# A fitted model's guesses for possibly hypothetical materials (not calculations)

formula	space group	functional	electronic permittivity
BaGe6P8	Imm2, No. 44	ML-hybrid DFT (HSE06)	9.7